Rough figures, taken from calculations and perturbed at random.

The entry for the (Si_La–Si_La) defect complex in hexagonal lanthana (P-3m1, No. 164) records the approximate DFT-HSE06 binding energy (positive if they attract) (between neutral defects) as about 0.5 eV.
Our approximate DFT-HSE06 estimate of the binding energy (positive if they attract) (between neutral defects) for the (N_O–Li_i) defect complex in quartz (silicon dioxide) (P3221, No. 154) is about 4.89 eV.
Method: approximate DFT-HSE06; property: binding energy (positive if they attract) (between neutral defects); structure: the (Hf_Y–O_i) defect complex in cubic yttria (Ia-3, No. 206); value: 3.25 eV.
For the (Se_Si–H_i) defect complex in silicon-I, the binding energy (positive if they attract) (between neutral defects) expected from approximate DFT-HSE06 is about 1.5 eV.
The approximate DFT-HSE06 value of the binding energy (positive if they attract) (between neutral defects) for the (As_Si–S_C) defect complex in 4H-silicon carbide is about 1.11 eV.
For the binding energy (positive if they attract) (between neutral defects) for Re on W's site next to interstitial H in 2H-WS2 (P63/mmc) (remark: the donor level of Re_W is probably too deep), the approximate DFT-HSE06 value is about 0.9 eV.
The value we adopt for the approximate DFT-HSE06 binding energy (positive if they attract) (between neutral defects) of the (Si_As–Li_i) defect complex in zinc-blende gallium(III) arsenide (F-43m, No. 216) is about 1.57 eV.
The value we adopt for the approximate DFT-HSE06 binding energy (positive if they attract) (between neutral defects) of Al on Zr's site next to Mg on Hf's site in HfZrO4 (Pc, an ordered alloy) (remark: the host may rearrange around Al_Zr–Mg_Hf(0); Al_Zr–Mg_Hf can rearrange into a lower defect; the host may rearrange around Mg_Hf(0)) is 1.29 eV.
With approximate DFT-HSE06, the binding energy (positive if they attract) (between neutral defects) for the (N_Si–V_Si) defect complex in c-silicon is 2.34 eV.
Evaluating the binding energy (positive if they attract) (between neutral defects) for the (F_O–V_Zr) defect complex in monoclinic HZO (HfZrO4) (Pc, No. 7, ordered alloy) (remark: the host may rearrange around F_O–v_Zr(0); F_O–v_Zr can rearrange into a lower defect; v_Zr(0) can rearrange into a lower defect; the host may rearrange around v_Zr(0); v_Zr can rearrange into a lower defect) with approximate DFT-HSE06 gives about 5.26 eV.
Density functional theory with approximate DFT-HSE06 puts the binding energy (positive if they attract) (between neutral defects) for the (Lu_Hf–Si_Hf) defect complex in m-hafnia at about 1.03 eV.
The entry for the (Cl_O–Na_Cu) defect complex in cuprite copper(I) oxide records the approximate DFT-HSE06 binding energy (positive if they attract) (between neutral defects) as 0.31 eV.
Modelling the (V_S–H_i) defect complex in zinc-blende ZnS (F-43m, No. 216) with approximate DFT-HSE06, one finds that the binding energy (positive if they attract) (between neutral defects) is 1.79 eV.
For the binding energy (positive if they attract) (between neutral defects) of the (K_Sn–Y_Sn) defect complex in α-stannous oxide (P4/nmm, No. 129), approximate DFT-HSE06 yields 1.31 eV.
Based on approximate DFT-HSE06, the binding energy (positive if they attract) (between neutral defects) for P on Ge's site next to Sb on Si's site in zinc-blende SiGe (F-43m, an ordered alloy) is estimated at about 0.23 eV.
Method: approximate DFT-HSE06; property: binding energy (positive if they attract) (between neutral defects); structure: the (Lu_Hf–Ta_Hf) defect complex in monoclinic hafnia; value: about 4.24 eV.
If you need the binding energy (positive if they attract) (between neutral defects) for B on Si's site next to Be on Si's site in 4H-SiC (P63mc), approximate DFT-HSE06 gives 0.5 eV.
